# ML estimates for materials that may not exist (not simulated directly)

NiAuAs4 [#14] was studied in ML-DFT (r2SCAN), where its opaque-surface solar absorptance α_sol equals 40.4 %.
Y7ThIn2Co2Cu [#123] was studied in ML-DFT (r2SCAN), where its opaque-surface solar absorptance α_sol equals 44.9 %.
Within ML-DFT (r2SCAN), ScZr5Cu6 [Immm] is found to have an opaque-surface solar absorptance α_sol of 41.9 %.
Within ML-DFT (r2SCAN), BaCo5Al7 [Imm2] is found to have an opaque-surface solar absorptance α_sol of 42.4 %.
Ca2ScRh4Ti3 [#115] was studied in ML-DFT (r2SCAN), where its opaque-surface solar absorptance α_sol equals 46.4 %.
Within ML-DFT (r2SCAN), Sc4Ir2Si [#166] is found to have an opaque-surface solar absorptance α_sol of 49.2 %.
Sr2Pd3Zn5 [#115] was studied in ML-DFT (r2SCAN), where its opaque-surface solar absorptance α_sol equals 28.1 %.
TiAl6Cr2Pt15 [#87] was studied in ML-DFT (r2SCAN), where its opaque-surface solar absorptance α_sol equals 38.6 %.
Within ML-r2SCAN+rVV10, Ba6RhTe3S2 [#12] is found to have an opaque-surface solar absorptance α_sol of 77.7 %.
CaMgNi2 [Pmmn] was studied in ML-DFT (r2SCAN), where its opaque-surface solar absorptance α_sol equals 40.7 %.
V2MoAu [#129] was studied in ML-DFT (r2SCAN), where its opaque-surface solar absorptance α_sol equals 35.5 %.
CoNiPdPt [I-4m2] was studied in ML-DFT (r2SCAN), where its opaque-surface solar absorptance α_sol equals 29.6 %.
Within ML-DFT (r2SCAN), TbTaAl4 [#55] is found to have an opaque-surface solar absorptance α_sol of 43.6 %.
Mg2Fe2SiC [#38] was studied in ML-DFT (r2SCAN), where its opaque-surface solar absorptance α_sol equals 50.0 %.
Within ML-DFT (r2SCAN), Ir2PdAs [#225] is found to have an opaque-surface solar absorptance α_sol of 38.6 %.
Within ML-DFT (r2SCAN), RhAuGa4 [#141] is found to have an opaque-surface solar absorptance α_sol of 25.8 %.
HfZnTl [P63/mmc] was studied in ML-DFT (r2SCAN), where its opaque-surface solar absorptance α_sol equals 45.1 %.
Within ML-DFT (r2SCAN), Ca2MgTm2 [#139] is found to have an opaque-surface solar absorptance α_sol of 37.3 %.
Within ML-DFT (r2SCAN), BaRu2P2 [I4/mmm] is found to have an opaque-surface solar absorptance α_sol of 55.8 %.
Hf8Ga2SiGe [#97] was studied in ML-DFT (r2SCAN), where its opaque-surface solar absorptance α_sol equals 46.5 %.
Ba3NbRh2 [P4/mmm] was studied in ML-DFT (r2SCAN), where its opaque-surface solar absorptance α_sol equals 49.8 %.
Within ML-r2SCAN+rVV10, Y6SbO5 [#12] is found to have an opaque-surface solar absorptance α_sol of 46.0 %.
Rh4GaAs [#26] was studied in ML-DFT (r2SCAN), where its opaque-surface solar absorptance α_sol equals 38.8 %.
Pt2YZn6 [#12] was studied in ML-DFT (r2SCAN), where its opaque-surface solar absorptance α_sol equals 30.8 %.